Approximate values from a learned model for materials that may not exist

At the ML-r2SCAN level, PbTc on amorphous ZrO2 with 7 O/nm² between them (remark: a learned potential made the glass; this method failed a lab check) shows an effective work function (EWF) of 4.70 eV.
At the ML-r2SCAN level, a crystalline SrTiN₂/a-HfO₂ stack (remark: a learned potential made the glass; this method failed a lab check) shows an effective work function (EWF) of 3.76 eV.
According to ML-r2SCAN, a largely disordered OsPb/a-HfO₂ stack (remark: a learned potential made the glass; this method failed a lab check) has an effective work function (EWF) of 4.18 eV.
According to ML-r2SCAN, a TiV/a-Al₂O₃ stack (remark: a learned potential made the glass; this method failed a lab check) has an effective work function (EWF) of 3.71 eV.
At the ML-r2SCAN level, TiPt on amorphous HfSiO4 (remark: a learned potential made the glass; this method failed a lab check) shows an effective work function (EWF) of 4.14 eV.
According to ML-r2SCAN, a Ti₃Zr/a-HfSiO₄ stack (remark: a learned potential made the glass; this method failed a lab check) has an effective work function (EWF) of 3.94 eV.
According to ML-r2SCAN, Fe3Sn on amorphous HfO2 (remark: a learned potential made the glass; this method failed a lab check) has an effective work function (EWF) of 4.41 eV.
At the ML-r2SCAN level, CoPd on amorphous HfO2 (remark: a learned potential made the glass; this method failed a lab check) shows an effective work function (EWF) of 4.68 eV.
At the ML-r2SCAN level, a crystalline W₃Cr/a-ZrO₂ stack, with 2 O/nm² at the interface (remark: a learned potential made the glass; this method failed a lab check) shows an effective work function (EWF) of 4.02 eV.
According to ML-r2SCAN, a largely disordered CrTl/a-ZrO₂ stack, with 4.5 O/nm² at the interface (remark: a learned potential made the glass; this method failed a lab check) has an effective work function (EWF) of 4.35 eV.
According to ML-r2SCAN, a Ti₃Sr/a-HfO₂ stack, with 4.5 O/nm² at the interface (remark: a learned potential made the glass; this method failed a lab check) has an effective work function (EWF) of 3.29 eV.
According to ML-r2SCAN, GaMg on amorphous Al2O3 (remark: a learned potential made the glass; this method failed a lab check) has an effective work function (EWF) of 3.45 eV.
According to ML-r2SCAN, an Ir₃W/a-HfSiO₄ stack (remark: a learned potential made the glass; this method failed a lab check) has an effective work function (EWF) of 4.87 eV.
According to ML-r2SCAN, a Sc₃Sr/a-Al₂O₃ stack (remark: a learned potential made the glass; this method failed a lab check) has an effective work function (EWF) of 3.23 eV.
At the ML-r2SCAN level, crystalline V3WN4 on amorphous HfO2 with 2 O/nm² between them (remark: a learned potential made the glass; this method failed a lab check) shows an effective work function (EWF) of 4.57 eV.
According to ML-r2SCAN, a crystalline MoAs/a-HfO₂ stack (remark: a learned potential made the glass; this method failed a lab check) has an effective work function (EWF) of 4.35 eV.